According to ML-r²SCAN+rVV10, Bi7 Li8 Sb1 Te16 in Pnma has a hole mass of 0.63 m_e. At the ML-r2SCAN meta-GGA level, Ba2 Bi1 O11 P1 V2 in P2_1/c shows a hole mass of 7.1 m_e. At the ML-r2SCAN meta-GGA level, F6 Mg1 Ni1 in R-3 shows a hole mass of 8.1 m_e. According to ML-r2SCAN meta-GGA, Bi1 Ca2 K1 O5 in Immm has a hole mass of 2.88 m_e. At the ML-r²SCAN+U level, Co1 N2 O17 S2 V3 in P4/m shows a hole mass of 10.6 m_e. According to ML-r²SCAN, averaged at 300 K, over all directions, Zn3SeS2 in Cc has a mean hole mass of 0.78 mₑ. At the ML-r2SCAN meta-GGA level, ZnSO4·F2O in C2/c shows a hole mass of 3.6 m_e. At the ML-r²SCAN+U level, Ba2 Cr1 O6 Ta1 in Fm-3m shows a hole mass of 3.3 m_e. At the ML model of a calculation of effective masses (r²SCAN on HSE06+D3's structure, without spin-orbit coupling) level, CsHS in Pbca shows a mean hole mass of 3.3 mₑ. At the ML-r2SCAN meta-GGA level, Cs1 Sm1 Te3 Zn1 in Cmcm shows a hole mass of 0.47 m_e. At the ML-r²SCAN+U+rVV10 level, Cr(SO4)(OH)·2H2O in P21/c shows a hole mass of 11.0 m_e. According to ML-r²SCAN+rVV10, C16H12N8Zn in C2/c has a hole mass of 9.5 m_e. At the ML-r²SCAN+rVV10 level, Al1 Bi1 Te1 Zn1 in R3m shows a hole mass of 0.302 m_e. According to ML-r²SCAN+rVV10, Au1 Cs1 Se2 in P-3 has a hole mass of 1.55 m_e. At the ML-r²SCAN+rVV10 level, C7H7NO6Zn in C2/c shows a hole mass of 5.7 m_e. At the ML-r²SCAN+rVV10 level, C12H15NO4P in P-1 shows a hole mass of 10.7 m_e. According to ML-r2SCAN meta-GGA, Ag2 S3 Si1 in P2_1/c has a hole mass of 1.85 m_e. At the ML-r²SCAN+U level, O4 Re1 V1 in P2_1/c shows a hole mass of 1.64 m_e. According to ML-r2SCAN meta-GGA, Ba29 Mo1 O32 in Cmmm has a hole mass of 1.46 m_e. At the ML-HSE06 with spin-orbit coupling where it matters, averaged at 300 K, over all directions level, As1 Ca4 F34 Li8 P1 Sr12 in Cmmm (carriers: holes) shows a mean hole mass in HSE06 of 2.40 mₑ. At the ML-r2SCAN meta-GGA level, Gd6 Ir1 O12 in R-3 shows a hole mass of 6.5 m_e. At the ML-r²SCAN+rVV10 level, Al1 Ga1 S2 Te2 Zn1 in C2 shows a hole mass of 0.60 m_e. At the ML-r2SCAN meta-GGA level, Al3 Be1 O10 Pb1 Sc1 Sn1 in Pna2_1 shows a hole mass of 4.6 m_e. At the ML-r²SCAN+rVV10 level, ZnTe2 in Pa-3 shows a hole mass of 0.34 m_e.